Properties predicted by machine learning for real and hypothetical materials:

ML-DFT-r2SCAN run on film of La3Tc on a-Al2O3 (remark: a learned potential made the glass) finished: unrelaxed work of separation = 2.77 J/m²
ML-DFT-r2SCAN run on crystalline Re3Ti on amorphous HfSiO4 with 4.5 O/nm² between them (remark: a learned potential made the glass) finished: unrelaxed work of separation = 1.69 J/m²
ML-DFT-r2SCAN run on Hf3Tl on amorphous ZrO2 with 7 O/nm² between them (remark: a learned potential made the glass) finished: unrelaxed work of separation = 3.66 J/m²
ML-DFT-r2SCAN run on film of Cd3Cr on a-ZrO2 (remark: a learned potential made the glass) finished: unrelaxed work of separation = 0.80 J/m²
ML-DFT-r2SCAN run on film of Mo3Cd on a-Al2O3 (remark: a learned potential made the glass) finished: unrelaxed work of separation = 1.01 J/m²
ML-DFT-r2SCAN run on film of crystalline W3Y on a-ZrO2 (remark: a learned potential made the glass) finished: unrelaxed work of separation = 4.11 J/m²
ML-DFT-r2SCAN run on film of crystalline TaMo on a-Al2O3, interfacial oxygen 2 nm⁻² (remark: a learned potential made the glass) finished: unrelaxed work of separation = 2.26 J/m²
ML-DFT-r2SCAN run on film of crystalline SrN on a-Al2O3 (remark: a learned potential made the glass) finished: unrelaxed work of separation = 2.26 J/m²
ML-DFT-r2SCAN run on film of crystalline Sc3Hf on a-ZrO2 (remark: a learned potential made the glass) finished: unrelaxed work of separation = 5.07 J/m²
ML-DFT-r2SCAN run on Al3Cd on amorphous Al2O3 with 2 O/nm² between them (remark: a learned potential made the glass) finished: unrelaxed work of separation = 2.01 J/m²
ML-DFT-r2SCAN run on film of Ag3Cd on a-HfO2 (remark: a learned potential made the glass) finished: unrelaxed work of separation = 0.64 J/m²
ML-DFT-r2SCAN run on film of largely disordered Zr3Mo on a-ZrO2 (remark: a learned potential made the glass) finished: unrelaxed work of separation = 4.30 J/m²
ML-DFT-r2SCAN run on film of Zr3Cd on a-HfO2 (remark: a learned potential made the glass) finished: unrelaxed work of separation = 2.77 J/m²
ML-DFT-r2SCAN run on Co3Ir on amorphous HfO2 (remark: a learned potential made the glass) finished: unrelaxed work of separation = 2.16 J/m²
ML-DFT-r2SCAN run on film of PtV on a-HfO2 (remark: a learned potential made the glass) finished: unrelaxed work of separation = 2.92 J/m²
ML-DFT-r2SCAN run on crystalline V3Al on amorphous HfO2 (remark: a learned potential made the glass) finished: unrelaxed work of separation = 3.26 J/m²
ML-DFT-r2SCAN run on film of LaSi3 on a-Al2O3 (remark: a learned potential made the glass) finished: unrelaxed work of separation = 1.52 J/m²
ML-DFT-r2SCAN run on film of IrTi on a-HfO2, interfacial oxygen 4.5 nm⁻² (remark: a learned potential made the glass) finished: unrelaxed work of separation = 3.90 J/m²
ML-DFT-r2SCAN run on film of crystalline Ag3Fe on a-ZrO2, interfacial oxygen 2 nm⁻² (remark: a learned potential made the glass) finished: unrelaxed work of separation = 1.88 J/m²
ML-DFT-r2SCAN run on film of largely disordered PtMg on a-HfSiO4 (remark: a learned potential made the glass) finished: unrelaxed work of separation = 2.28 J/m²
ML-DFT-r2SCAN run on film of crystalline Lu3TaN4 on a-ZrO2, interfacial oxygen 2 nm⁻² (remark: a learned potential made the glass) finished: unrelaxed work of separation = 4.62 J/m²
ML-DFT-r2SCAN run on crystalline Ti3AlN4 on amorphous HfO2 with 4.5 O/nm² between them (remark: a learned potential made the glass) finished: unrelaxed work of separation = 5.17 J/m²
ML-DFT-r2SCAN run on film of crystalline IrTa on a-Al2O3 (remark: a learned potential made the glass) finished: unrelaxed work of separation = 3.35 J/m²
ML-DFT-r2SCAN run on film of largely disordered Zr3Ir on a-HfSiO4 (remark: a learned potential made the glass) finished: unrelaxed work of separation = 3.10 J/m²
ML-DFT-r2SCAN run on film of GaSi3 on a-HfO2, interfacial oxygen 7 nm⁻² (remark: a learned potential made the glass) finished: unrelaxed work of separation = 2.95 J/m²
ML-DFT-r2SCAN run on film of RuSi on a-HfSiO4 (remark: a learned potential made the glass) finished: unrelaxed work of separation = 0.69 J/m²
ML-DFT-r2SCAN run on film of Ca3Al on a-Al2O3 (remark: a learned potential made the glass) finished: unrelaxed work of separation = 2.76 J/m²
ML-DFT-r2SCAN run on film of crystalline CoV on a-HfO2 (remark: a learned potential made the glass) finished: unrelaxed work of separation = 3.23 J/m²
ML-DFT-r2SCAN run on film of Cd3Pd on a-HfO2 (remark: a learned potential made the glass) finished: unrelaxed work of separation = 0.66 J/m²
ML-DFT-r2SCAN run on film of OsRu on a-Al2O3, interfacial oxygen 7 nm⁻² (remark: a learned potential made the glass) finished: unrelaxed work of separation = 1.45 J/m²
ML-DFT-r2SCAN run on Ta3Si on amorphous HfO2 (remark: a learned potential made the glass) finished: unrelaxed work of separation = 2.64 J/m²
ML-DFT-r2SCAN run on film of crystalline Pt3Ir on a-HfO2, interfacial oxygen 2 nm⁻² (remark: a learned potential made the glass) finished: unrelaxed work of separation = 1.81 J/m²